Nb(110) coating on LaGaO3(100) by ML-r²SCAN+rVV10 (remark: this method failed a lab check) => work of separation 2.59 J m-2
Sc(0001) coating on Ta-terminated tungsten carbide-structured TaN(0001) by ML-r²SCAN+rVV10 (remark: this method failed a lab check) => work of separation 4.07 J m-2
Ta(110) coating on LaAlO3(10−10) by ML-r²SCAN+rVV10 (remark: this method failed a lab check) => work of separation 1.84 J m-2
Cu(111) coating on BiOCl(001) by ML-r²SCAN+rVV10 (remark: this method failed a lab check) => work of separation 0.42 J m-2
Sr(001) coating on CaF2(110) by ML-r²SCAN+rVV10 (remark: this method failed a lab check) => work of separation 0.57 J m-2
Cd(0001) on Y2O3(110) (bixbyite structure) by ML-r²SCAN+rVV10 (remark: this method failed a lab check) => work of separation 0.81 J m-2
Au(111) coating on MgF2(101) by ML-r²SCAN+rVV10 (remark: this method failed a lab check) => work of separation 0.42 J m-2
CoAl(110) coating on graphite-structured C(0001) by ML-r²SCAN+rVV10 (remark: this method failed a lab check) => work of separation 0.39 J m-2
Ru(0001) coating on SrO(110) by ML-r²SCAN+rVV10 (remark: this method failed a lab check) => work of separation 1.42 J m-2
Pt(111) coating on Mo2C(110) by ML-r²SCAN+rVV10 (remark: this method failed a lab check) => work of separation 4.53 J m-2
CoAl(110) coating on quartz-structured GeO2(0001) by ML-r²SCAN+rVV10 (remark: this method failed a lab check) => work of separation 0.43 J m-2
Nb(110) on BN(0001) (layered boron nitride structure) by ML-r²SCAN+rVV10 (remark: this method failed a lab check) => work of separation 0.65 J m-2
W(110) on O-ended PtCoO2(0001) (delafossite structure) by ML-r²SCAN+rVV10 (remark: this method failed a lab check) => work of separation 4.54 J m-2
Pt(111) on ZrO2-ended BaZrO3(001) (cubic perovskite structure) by ML-r²SCAN+rVV10 (remark: this method failed a lab check) => work of separation 1.37 J m-2
Sn(100) coating on RhSi(110) by ML-r²SCAN+rVV10 (remark: this method failed a lab check) => work of separation 1.56 J m-2
Cd(0001) coating on Ni2B(112) by ML-r²SCAN+rVV10 (remark: this method failed a lab check) => work of separation 2.32 J m-2